Neither calculated nor measured, every value below is a machine-learned model's estimate of what the named method would find. Some random noise has been added.

The association energy (neutral pair from neutral constituents, > 0 is attractive) obtained with ML-estimated DFT-HSE06 for the vacancy-nickel pair (V_Ge–Ni_i) in zinc-blende SiGe (F-43m, an ordered alloy) is 3.1 eV.
With ML-estimated DFT-HSE06, the binding energy (positive if they attract) (between neutral defects) for Ru in an interstitial position complexed with substitutional Fe in Ge is about 1.6 eV.
In this work, the binding energy (positive if they attract) (between neutral defects) for a pair made of an interstitial Mo atom and an interstitial N atom in α-Ge at the ML-estimated DFT-HSE06 level is 2.2 eV.
Based on ML-estimated DFT-HSE06, the interstitial trapping energy for the defect in Si-I made by adding the Au interstitial to the vacancy-centred Te3V cluster (remark: all defects neutral) is estimated at 2.9 eV.
What does ML-estimated DFT-HSE06 give for the stepwise interstitial binding energy of the In3V cluster in diamond cubic Si after capturing an extra Ta atom between lattice sites (remark: all defects neutral)? 1.61 eV.
Density functional theory with ML-estimated DFT-HSE06 puts the incremental interstitial binding energy for the Ru interstitial added to a single Al3V defect in diamond cubic Si (Fd-3m) (remark: all defects neutral) at 2.9 eV.
For the E$_b$ for neutral pair from neutral constituents (isolated defects minus complex) of the O–S complex (O$_{i}$–S$_{i}$) in Si-I, ML-estimated DFT-HSE06 yields about 0.25 eV.
For a system consisting of the dopant-decorated vacancy AsMgV in diamond cubic Si (Fd-3m), the ML-estimated DFT-HSE06 cluster binding energy (isolated neutral vacancy and dopants minus the neutral cluster) is 4.0 eV.
Property: pair binding energy (positive if bound) for neutral pair from neutral constituents; system: a defect pair of a substitutional Se dopant and a substitutional Y dopant (SeSi–YSi) in Si-I; ML-estimated DFT-HSE06 value: about 2.47 eV.
ML-estimated DFT-HSE06 attachment energy (one extra neutral interstitial joining a neutral cluster, positive if bound) for diamond cubic Si (Fd-3m) containing an interstitial Ru atom attached to the Ga2V complex: about 2.6 eV.
At the ML-estimated DFT-HSE06 level, the interstitial binding energy (relative to the existing neutral cluster and a distant neutral interstitial, positive if bound) for a vacancy decorated with two P on adjacent substitutional sites in diamond cubic Si (Fd-3m) with the Al_i defect attached is 5.51 eV.
Our ML-estimated DFT-HSE06 estimate of the binding energy (positive if they attract) (between neutral defects) for the (F_i–Ca_Ge) defect complex in zinc-blende SiGe (ordered alloy structure) is about 2.2 eV.
[ML-estimated DFT-HSE06] The association energy (neutral defects, > 0 is attractive) for a substitutional palladium impurity at the germanium site complexed with the manganese interstitial in zinc-blende SiGe (ordered mixed crystal) is about 1.4 eV.
ML-estimated DFT-HSE06 puts the binding energy (positive if they attract) (between neutral defects) for the F-Mg pair (F_Ge–Mg_Ge) in zinc-blende Si₀.₅Ge₀.₅ (alloy with ordered site occupancy) at 2.3 eV.
